Estimated by a model fitted to DFT

Compound & Symmetry & Case & Method & Result \\
\hline
diamond-cubic Ge & Fd-3m & In on Ge's site next to interstitial Ni & surrogate HSE06 & binding energy for neutral defects (isolated defects minus complex) 0.39 eV \\
antiferrodistortive strontium titanium trioxide & - & Ge on the Ti site adjacent to Sb on the Ti site (GeTi–SbTi) & ML-HSE06 & binding energy for Ge$_{\mathrm{Ti}}^{0}$ + Sb$_{\mathrm{Ti}}^{+1}$ → (Ge$_{\mathrm{Ti}}$–Sb$_{\mathrm{Ti}}$)$^{+1}$ (isolated defects minus complex) -0.1 eV \\
wurtzite ZnO & P63mc & Mg on Zn's site next to Y on Zn's site & ML-predicted HSE06 & binding energy for neutral defects (isolated defects minus complex) 0.01 eV \\
β-gallium sesquioxide & C2/m & Sn on the Ga site adjacent to an interstitial Mn atom (Sn$_{\mathrm{Ga}}$–Mn$_{\mathrm{i}}$) & ML-HSE06 & binding energy for Sn$_{\mathrm{Ga}}^{+1}$ + Mn$_{\mathrm{i}}^{+3}$ → (Sn$_{\mathrm{Ga}}$–Mn$_{\mathrm{i}}$)$^{+4}$ (isolated defects minus complex) -1.26 eV \\
ordered Hf$_{0.5}$Zr$_{0.5}$O$_{2}$ & Pc & In on the Hf site adjacent to Sr on the Zr site (InHf–SrZr), ordered alloy & ML-predicted HSE06 & binding energy for In$_{\mathrm{Hf}}^{-1}$ + Sr$_{\mathrm{Zr}}^{-2}$ → (In$_{\mathrm{Hf}}$–Sr$_{\mathrm{Zr}}$)$^{-3}$ (isolated defects minus complex) -0.24 eV \\
cubic yttrium sesquioxide & - & S on the O site adjacent to Ti on the Y site (SO–TiY) & surrogate HSE06 & binding energy for neutral defects (isolated defects minus complex) 0.8 eV \\
monoclinic HfO2 & P21/c & N on O's site next to interstitial N & surrogate HSE06 & binding energy for N$_{\mathrm{O}}^{-1}$ + N$_{\mathrm{i}}^{+1}$ → (N$_{\mathrm{O}}$–N$_{\mathrm{i}}$)$^{0}$ (isolated defects minus complex) 1.54 eV \\
4H-SiC & P63mc & Bi on Si's site next to Cu on Si's site & surrogate HSE06 & binding energy for neutral defects (isolated defects minus complex) 2.63 eV \\